Estimates for ideal, clean interfaces

| formula | functional | remark | interfacial work of separation [J/m2] |
|---|---|---|---|
| hexagonal V2AlC(0001) covered by cubic LaMg(110) | surrogate r²SCAN+rVV10 | - | 2.9 |
| orthorhombic GeS(100) covered by tetragonal KN3(001) | surrogate r²SCAN+rVV10 | - | 0.2 |
| cubic NaBr(100) covered by cubic Cu(100) | surrogate r²SCAN+rVV10 | this method failed a lab check: work of separation | 0.5 |
| O-terminated PtCoO2(0001)–Bi(0001) interface | surrogate r²SCAN+rVV10 | this method has passed no lab check, and failed one on pairs that react | 1.5 |
| orthorhombic BaPdS2(110) covered by tetragonal CuMnAs(100) | surrogate r²SCAN+rVV10 | this method failed a lab check: work of separation | 1.3 |
| cubic Ba3SnO(100) covered by hexagonal Mg(0001) | surrogate r²SCAN+rVV10 | - | 1 |
| cubic PrPt2(100) covered by orthorhombic CoB(110) | surrogate r²SCAN+rVV10 | - | 3.8 |
| cubic Al(100) covered by cubic LiZn(100) | surrogate r²SCAN+rVV10 | - | 1.7 |
| tetragonal Nb3B2(111) covered by hexagonal Zr2InN(0001) | surrogate r²SCAN+rVV10 | - | 4.4 |
| ZnF2(110)–Ir(001) interface | surrogate r²SCAN+rVV10 | this method failed a lab check: a work of adhesion's change between two substrates | 0.8 |
| Pm-3m CoAl(110) on Fm-3m SnF3(100) | surrogate r²SCAN+rVV10 | this method failed a lab check: work of separation | 0.7 |
| tetragonal Na2HgO2(001) covered by cubic TmAu(110) | surrogate r²SCAN+rVV10 | this method failed a lab check: work of separation | 1.3 |